Within ML-r²SCAN+rVV10, amorphous La58Ti31Zr7Si4 oxide (remark: a learned potential made the glass) is found to have a mass density of 5.50 g/cm³.
86.3SiO2-5.3La2O3-8.4SrO glass (mol%) was studied in ML-r²SCAN+rVV10 (remark: a learned potential made the glass), where its mass density equals 2.92 g/cm³.